Estimates from a network trained on simulations for possibly hypothetical materials

At the ML-r2SCAN+rVV10 with HSE06 band edges level, a N atom occupying a S lattice site (N$_{\mathrm{S}}$) in SrGaAlS$_{4}$ (space group P4/nbm) (optimal growth conditions for forming the defect) (remark: further charges may be stable) shows a formation energy with Fermi level in mid gap of 2.91 eV.
According to ML-r2SCAN with HSE06 band edges, a vanadium atom occupying a Cd lattice site in Cd$_{2}$GeSiP$_{4}$ (space group I-4) (optimal growth conditions for forming the defect) (remark: further charges may be stable) has a formation energy with Fermi level in mid gap of 1.36 eV.
According to ML-r2SCAN with HSE06 band edges, a Cl atom occupying a S lattice site (Cl$_{\mathrm{S}}$) in Cu$_{2}$CdGeSe$_{2}$S$_{2}$ (space group C2) (optimal growth conditions for forming the defect) (remark: further charges may be stable) has a formation energy with Fermi level in mid gap of 0.82 eV.
According to ML-r2SCAN with HSE06 band edges, Ce on As's site in HAsO3 (space group P1) (in the growth that favours it most) (remark: further charges may be stable) has a formation energy with Fermi level in mid gap of 3.01 eV.
According to ML-r2SCAN with HSE06 band edges, a Ti atom occupying a Gd lattice site (Ti$_{\mathrm{Gd}}$) in BaGd$_{2}$B$_{4}$O$_{10}$ (space group P2$_{1}$/c) (optimal growth conditions for forming the defect) (remark: further charges may be stable) has a formation energy with Fermi level in mid gap of 1.13 eV.
At the ML-r2SCAN+rVV10 with HSE06 band edges level, Ti on Cd's site in K2CdTiSe4 (space group I-42m) (in the growth that favours it most) (remark: further charges may be stable) shows a formation energy with Fermi level in mid gap of 0.45 eV.
At the ML model of the study of a defect (r2SCAN, against HSE06's band edges, with one trapped carrier's self-interaction removed) level, a H interstitial defect (H$_{\mathrm{i}}$) in Zn$_{2}$TiO$_{4}$ (space group I-42d) (remark: further charges may be stable) shows a defect's formation energy in mid-gap, under the growth that favours it of 0.36 eV.
According to ML-r2SCAN with HSE06 band edges, an In atom occupying a Zn lattice site (In$_{\mathrm{Zn}}$) in BaLa$_{2}$ZnO$_{5}$ (space group I4/mcm) (optimal growth conditions for forming the defect) (remark: further charges may be stable) has a formation energy with Fermi level in mid gap of 0.39 eV.
According to ML-r2SCAN with HSE06 band edges, interstitial C in Cs2C2 (space group P-62m) (in the growth that favours it most) (remark: further charges may be stable) has a formation energy with Fermi level in mid gap of 2.70 eV.
According to ML-r2SCAN with HSE06 band edges, a F atom occupying a Se lattice site (F$_{\mathrm{Se}}$) in MgBeSe$_{2}$ (space group I-42d) (optimal growth conditions for forming the defect) (remark: further charges may be stable) has a formation energy with Fermi level in mid gap of 1.42 eV.
According to ML-r2SCAN with HSE06 band edges, interstitial F in RbF·H2O (space group Pnma) (in the growth that favours it most) (remark: further charges may be stable) has a formation energy with Fermi level in mid gap of 0.79 eV.
According to ML-r2SCAN with HSE06 band edges, antisite Rb on the Cd sublattice (Rb$_{\mathrm{Cd}}$) in Rb$_{2}$CdO$_{2}$ (space group Pbcn) (optimal growth conditions for forming the defect) (remark: further charges may be stable) has a formation energy with Fermi level in mid gap of 1.24 eV.
At the ML-r2SCAN with HSE06 band edges level, a S atom occupying a Se lattice site (S$_{\mathrm{Se}}$) in Cu$_{2}$BeSiSe$_{4}$ (space group I-42m) (optimal growth conditions for forming the defect) (remark: further charges may be stable) shows a formation energy with Fermi level in mid gap of 0.16 eV.
At the ML-r2SCAN+rVV10 with HSE06 band edges level, Hf on Mn's site in SrMoMnO6 (space group P21212) (in the growth that favours it most) (remark: further charges may be stable) shows a formation energy with Fermi level in mid gap of 0.79 eV.
At the ML-r2SCAN with HSE06 band edges level, K on B's site in K2LiBO3 (space group C2) (in the growth that favours it most) (remark: further charges may be stable) shows a formation energy with Fermi level in mid gap of 2.10 eV.
At the ML-r2SCAN with HSE06 band edges level, a Sr vacancy defect (v$_{\mathrm{Sr}}$) in SrCa$_{3}$Zn$_{9}$O$_{13}$ (space group Cm) (optimal growth conditions for forming the defect) (remark: further charges may be stable) shows a formation energy with Fermi level in mid gap of 2.52 eV.
At the ML model of the study of a defect (r2SCAN, against HSE06's band edges) level, interstitial H in Ag3PS4 (space group Pmn21) (remark: further charges may be stable) shows a defect's formation energy in mid-gap, under the growth that favours it of 1.55 eV.
At the ML model of the study of a defect (r2SCAN, against HSE06's band edges) level, an O vacancy defect (v$_{\mathrm{O}}$) in Al$_{2}$MoH$_{10}$C$_{8}$O$_{13}$ (space group C2/c) (remark: further charges may be stable) shows a defect's formation energy in mid-gap, under the growth that favours it of 2.99 eV.
At the ML-r2SCAN with HSE06 band edges level, a Li atom occupying a Cd lattice site (Li$_{\mathrm{Cd}}$) in Be$_{2}$Cd$_{2}$TeSe$_{3}$ (space group Cccm) (optimal growth conditions for forming the defect) (remark: further charges may be stable) shows a formation energy with Fermi level in mid gap of -0.15 eV.
At the ML-r2SCAN with HSE06 band edges level, a K atom occupying a Ba lattice site (K$_{\mathrm{Ba}}$) in BaMg$_{3}$SiN$_{4}$ (space group I4$_{1}$/a) (optimal growth conditions for forming the defect) (remark: further charges may be stable) shows a formation energy with Fermi level in mid gap of 0.21 eV.
At the ML model of the study of a defect (r2SCAN+rVV10, against HSE06's band edges) level, a Li interstitial defect (Li$_{\mathrm{i}}$) in InTe (space group P6$_{3}$/mmc) (remark: further charges may be stable) shows a defect's formation energy in mid-gap, under the growth that favours it of 0.34 eV.
At the ML-r2SCAN with HSE06 band edges level, a P atom occupying a Si lattice site (P$_{\mathrm{Si}}$) in SrSi$_{2}$O$_{5}$ (space group C2/c) (optimal growth conditions for forming the defect) (remark: further charges may be stable) shows a formation energy with Fermi level in mid gap of 0.64 eV.
At the ML-r2SCAN+rVV10 with HSE06 band edges level, antisite Hg on the Mg sublattice (Hg$_{\mathrm{Mg}}$) in Hg$_{2}$MgTe$_{2}$S (space group Cmc2$_{1}$) (optimal growth conditions for forming the defect) (remark: further charges may be stable) shows a formation energy with Fermi level in mid gap of -0.04 eV.
According to ML-r2SCAN+rVV10 with HSE06 band edges, Te on P's site in LiMg2Al2PTe4 (space group P21/c) (in the growth that favours it most) (remark: further charges may be stable) has a formation energy with Fermi level in mid gap of 0.38 eV.